- Pb3Li4 (R-3), (10-14) surface: ML-r²SCAN E_ads(O) from r2SCAN -1.0 eV
- ZnRe4Te8(0001) surface (P6_3mc): ML-RPBE adsorption energy of atomic hydrogen at the GGA-RPBE level 0.0 eV
- ZnHf5Te8(102) surface (P2): an ML model of the study of adsorption in HSE06+D4 (starting from r2SCAN's structures) HSE06-D4 adsorption energy of CO -1.9 eV
- Sm2Mn2O7(110) surface (Fd-3m): an ML model of the study of adsorption in HSE06+D4 (starting from r2SCAN's structures) Cl* adsorption energy ΔE_ads (hybrid DFT, HSE06+D4) -1.1 eV
- AlZn8Ag6(11-22) surface (P-6m2): an ML model of the study of adsorption in HSE06 (starting from r2SCAN's structures) S adsorption energy (HSE06) -1.2 eV
- Ba6Th3In11C2(10-10) surface (P-6m2): an ML model of the study of adsorption in HSE06+D4 (starting from r2SCAN+rVV10's structures) HSE06-D4 adsorption energy of CO -1.5 eV
- Ac2NiO4(112) surface (P4_2/ncm): an ML model of the study of adsorption in HSE06+D4 (starting from r2SCAN's structures) HSE06-D4 adsorption energy of OH -0.3 eV
- Pb4MgSe5 (C2/m), (20-1) surface: ML-r²SCAN OOH adsorption energy (r2SCAN) 3.9 eV